Calculated results with some random noise added

Formula & Space group & System & Method & Remark & Result \\
\hline
ZnTe & - & Al_Zn center & approximate hybrid DFT (HSE06) & at or just beyond a band edge in HSE06 & E(-/+) - E_VBM 2.02 eV \\
GaN & - & Fe_Ga–O_N pair & approximate hybrid DFT (HSE06) & - & E(0/+) - E_VBM 2.19 eV \\
InGaZnO4 & P2/m, No. 10 & Li_Zn–V_In pair, ordered mixed crystal & approximate hybrid DFT (HSE06) & Li_Zn–v_In(-4) may not be converged; Li_Zn–v_In can rearrange into a lower defect & E(4-/3-) - E_VBM 2.24 eV \\
ordered Hf0.5Zr0.5O2 & Pc, No. 7 & C_O–Sc_Hf pair, ordered mixed crystal & approximate hybrid DFT (HSE06) & the host may rearrange around C_O–Sc_Hf(+3) & E(2+/3+) - E_VBM 3.14 eV \\
C & Fd-3m & Mg on C's site next to Si on C's site & approximate hybrid DFT (HSE06) & - & E(0/+) - E_VBM 0.47 eV \\
corundum (Al2O3) & - & Hf_Al–N_O pair & approximate hybrid DFT (HSE06) & - & acceptor ionization energy (-/0) 7.24 eV \\
alpha-quartz SiO2 & - & B_Si–N_O pair & approximate hybrid DFT (HSE06) & - & acceptor ionization energy (-/0) 3.47 eV \\
monoclinic ZrO2 & - & Cl_O–N_O pair & approximate hybrid DFT (HSE06) & Cl_O–N_O(+5) may not be converged & E(3+/5+) - E_VBM 1.09 eV \\